Every entry in this file is a machine-learned estimate of what the listed functional would return, not a calculated or measured result. Some random noise has been added.

The ML-predicted HSE06 functional places the neutral-interstitial binding energy for the complex formed when a single Ag interstitial joins a cluster of four Ga substituted next to a vacancy in germanium at 3.26 eV.
Estimated capture energy (drop in energy on adding one neutral interstitial to the neutral cluster) for the vacancy-dopant cluster S2V in Ge with interstitial Zn attached (ML-predicted HSE06): 3.60 eV.
Question: For the complex formed when the Li_i defect joins a single S2V defect in Ge (remark: all defects neutral), what is the incremental interstitial binding energy in ML-predicted HSE06? Answer: 1.9 eV.
Result for the vacancy-dopant cluster BeSe2V in Ge (remark: all defects neutral), ML-predicted HSE06 level, total cluster binding energy: 5.37 eV.
Turning to Bi substituting for Ge directly beside the Cl_Ge substitutional defect in germanium (remark: all defects neutral), the ML-predicted HSE06 defect-defect binding energy amounts to 1.5 eV.
For one Cu atom in an interstitial position trapped by a vacant site bordered by four P in substitutional positions in germanium (remark: all defects neutral), the interstitial trapping energy expected from ML-predicted HSE06 is about 3.4 eV.
As for the Ta_i defect trapped by a vacant site bordered by four As in substitutional positions in Si (Fd-3m) (remark: all defects neutral), the binding energy of the added interstitial with ML-predicted HSE06 comes out at about 1.4 eV.
Density functional theory with ML-predicted HSE06 puts the defect-pair binding energy for an interstitial Mn atom directly beside Bi at a site normally held by Si in SiGe, ordered as zinc blende (the real alloy is random) (remark: all defects neutral) at 0.2 eV.
Question: For interstitial Ru added to the Ga3V cluster in Ge, what is the capture energy (drop in energy on adding one neutral interstitial to the neutral cluster) in ML-predicted HSE06? Answer: about 3.2 eV.
